A fitted model's guesses for possibly hypothetical materials.

[ML-r²SCAN] SnMgF6 (R-3, #148): phonon cutoff frequency = 664 cm⁻¹
[ML-r2SCAN+U] NaLiFe(NO4)F (Pnma, #62): electron DOS effective mass = 10.7 m_0
[ML-r²SCAN] ScS2 (Pnnm, #58), (101) facet: mean in-plane tensile surface stress = 0.68 N/m
[ML-r²SCAN] Ca4Ni2Cu5 (P2/m): bare intraband plasma frequency ħω_p = 4.04 eV